* interface of AlGaAs (37.5% Al) with InGaSb (25% In), pseudomorphic on GaAs0.4375P0.5625(001): ML-HSE06+SOC (remark: this method failed a lab check) conduction band offset (second layer relative to the first layer) -0.44 eV
* interface of InAlAs (56.25% In) with CdSeTe (12.5% Te), pseudomorphic on GaSb(110): ML-HSE06+SOC (remark: this method failed a lab check) conduction band offset (second layer relative to the first layer) -0.06 eV